{"formula": "InxGa1−xAs (x = 0.5625)/InxAl1−xP (x = 0.375) heterostructure, pseudomorphic on Al0.75Ga0.25As(001)", "xc": "ML-HSE06 + spin-orbit coupling", "remark": "this method failed a lab check", "valence band step from In0.375Al0.625P to In0.5625Ga0.4375As [eV]": 0.97}
{"formula": "AlP/GaAs0.5P0.5 on GaAs0.1875P0.8125(110)", "xc": "ML-HSE06 + spin-orbit coupling", "remark": "this method failed a lab check", "valence band step from GaAs0.5P0.5 to AlP [eV]": -0.98}
{"formula": "ZnxCd1−xSe (x = 0.1875)/In0.4375Al0.5625As0.625P0.375 heterostructure, pseudomorphic on Zn0.375Cd0.625Se(001)", "xc": "ML-HSE06 + spin-orbit coupling", "remark": "this method failed a lab check", "valence band step from In0.4375Al0.5625As0.625P0.375 to Zn0.1875Cd0.8125Se [eV]": -0.48}
{"formula": "GaAs1−xSbx (x = 0.6875)/In0.5625Al0.125Ga0.3125As heterostructure, pseudomorphic on GaAs(001)", "xc": "ML-HSE06 + spin-orbit coupling", "remark": "this method failed a lab check", "valence band step from In0.5625Al0.125Ga0.3125As to GaAs0.3125Sb0.6875 [eV]": 0.73}
{"formula": "In0.5Ga0.5As0.3125P0.6875/ZnS1−xSex (x = 0.875) heterostructure, pseudomorphic on GaAs(001)", "xc": "ML-HSE06 + spin-orbit coupling", "remark": "this method failed a lab check", "valence band step from ZnS0.125Se0.875 to In0.5Ga0.5As0.3125P0.6875 [eV]": 0.68}
{"formula": "Al0.875Ga0.125Sb/InAs0.3125P0.6875 on InP0.6875Sb0.3125(001)", "xc": "ML-HSE06 + spin-orbit coupling", "remark": "this method failed a lab check", "valence band step from InAs0.3125P0.6875 to Al0.875Ga0.125Sb [eV]": 0.45}
{"formula": "GaAs0.1875Sb0.8125/In0.9375Al0.0625As on GaSb(110)", "xc": "ML-HSE06 + spin-orbit coupling", "remark": "this method failed a lab check", "valence band step from In0.9375Al0.0625As to GaAs0.1875Sb0.8125 [eV]": 0.57}
{"formula": "InAs0.9375P0.0625/Hg0.1875Cd0.8125S on InP(110)", "xc": "ML-HSE06 + spin-orbit coupling", "remark": "this method failed a lab check", "valence band step from Hg0.1875Cd0.8125S to InAs0.9375P0.0625 [eV]": 1.34}
{"formula": "ZnSe/CdxMg1−xTe (x = 0.8125) heterostructure, pseudomorphic on CdTe(001)", "xc": "ML-HSE06 + spin-orbit coupling", "remark": "this method failed a lab check", "valence band step from Cd0.8125Mg0.1875Te to ZnSe [eV]": -0.06}
{"formula": "In0.625Ga0.375As0.875Sb0.125/InxGa1−xAs (x = 0.5) heterostructure, pseudomorphic on GaSb(001)", "xc": "ML-HSE06 + spin-orbit coupling", "remark": "this method failed a lab check", "valence band step from In0.5Ga0.5As to In0.625Ga0.375As0.875Sb0.125 [eV]": 0.04}
{"formula": "Al0.0625Ga0.9375As0.5625Sb0.4375/AlP0.5Sb0.5 on InP(110)", "xc": "ML-HSE06 + spin-orbit coupling", "remark": "this method failed a lab check", "valence band step from AlP0.5Sb0.5 to Al0.0625Ga0.9375As0.5625Sb0.4375 [eV]": 0.49}
{"formula": "InxAl1−xAs (x = 0.4375)/InxGa1−xAs (x = 0.5) heterostructure, pseudomorphic on In0.375Al0.625As(001)", "xc": "ML-HSE06 + spin-orbit coupling", "remark": "this method failed a lab check", "valence band step from In0.5Ga0.5As to In0.4375Al0.5625As [eV]": -0.33}
{"formula": "In0.5Ga0.5As0.5Sb0.5/AlAs heterostructure, pseudomorphic on In0.125Ga0.875As(001)", "xc": "ML-HSE06 + spin-orbit coupling", "remark": "this method failed a lab check", "valence band step from AlAs to In0.5Ga0.5As0.5Sb0.5 [eV]": 1.33}
{"formula": "InP/In0.9375Al0.0625As0.75P0.25 heterostructure, pseudomorphic on ZnSe(001)", "xc": "ML-HSE06 + spin-orbit coupling", "remark": "this method failed a lab check", "valence band step from In0.9375Al0.0625As0.75P0.25 to InP [eV]": -0.47}
{"formula": "Ge/In0.125Al0.5625Ga0.3125As0.75P0.25 on Ge(001)", "xc": "ML-HSE06 + spin-orbit coupling", "remark": "this method failed a lab check", "valence band step from In0.125Al0.5625Ga0.3125As0.75P0.25 to Ge [eV]": 0.98}
{"formula": "InAs1−xSbx (x = 0.9375)/In0.1875Al0.8125As0.1875Sb0.8125 heterostructure, pseudomorphic on In0.125Al0.875Sb(001)", "xc": "ML-HSE06 + spin-orbit coupling", "remark": "this method failed a lab check", "valence band step from In0.1875Al0.8125As0.1875Sb0.8125 to InAs0.0625Sb0.9375 [eV]": 0.58}
{"formula": "ZnSe/Al0.1875Ga0.8125As0.9375Sb0.0625 heterostructure, pseudomorphic on GaAs(001)", "xc": "ML-HSE06 + spin-orbit coupling", "remark": "this method failed a lab check", "valence band step from Al0.1875Ga0.8125As0.9375Sb0.0625 to ZnSe [eV]": -0.95}
{"formula": "InxGa1−xAs (x = 0.25)/InxGa1−xAs (x = 0.625) heterostructure, pseudomorphic on GaAs(001)", "xc": "ML-HSE06 + spin-orbit coupling", "remark": "this method failed a lab check", "valence band step from In0.625Ga0.375As to In0.25Ga0.75As [eV]": -0.12}
{"formula": "AlAs1−xSbx (x = 0.1875)/InxGa1−xAs (x = 0.75) heterostructure, pseudomorphic on AlAs0.8125Sb0.1875(001)", "xc": "ML-HSE06 + spin-orbit coupling", "remark": "this method failed a lab check", "valence band step from In0.75Ga0.25As to AlAs0.8125Sb0.1875 [eV]": -0.43}
{"formula": "InxAl1−xAs (x = 0.75)/InxAl1−xAs (x = 0.9375) heterostructure, pseudomorphic on InAs(110)", "xc": "ML-HSE06 + spin-orbit coupling", "remark": "this method failed a lab check", "valence band step from In0.9375Al0.0625As to In0.75Al0.25As [eV]": -0.04}
{"formula": "ZnxCd1−xSe (x = 0.5625)/CdxMg1−xSe (x = 0.25) heterostructure, pseudomorphic on Zn0.625Cd0.375Se(001)", "xc": "ML-HSE06 + spin-orbit coupling", "remark": "this method failed a lab check", "valence band step from Cd0.25Mg0.75Se to Zn0.5625Cd0.4375Se [eV]": 0.54}
{"formula": "Cd0.6875Mg0.3125S0.4375Se0.5625/In0.8125Al0.1875As0.125P0.875 on In0.1875Al0.1875Ga0.625As(110)", "xc": "ML-HSE06 + spin-orbit coupling", "remark": "this method failed a lab check", "valence band step from In0.8125Al0.1875As0.125P0.875 to Cd0.6875Mg0.3125S0.4375Se0.5625 [eV]": -0.81}
{"formula": "Ge/Si1−xGex (x = 0.875) heterostructure, pseudomorphic on GaAs(110)", "xc": "ML-HSE06 + spin-orbit coupling", "remark": "this method failed a lab check", "valence band step from Si0.125Ge0.875 to Ge [eV]": 0.08}
{"formula": "In0.1875Al0.3125Ga0.5N/GaN heterostructure, pseudomorphic on AlN(10−10)", "xc": "ML-HSE06 + spin-orbit coupling", "remark": "this method failed a lab check", "valence band step from GaN to In0.1875Al0.3125Ga0.5N [eV]": -0.01}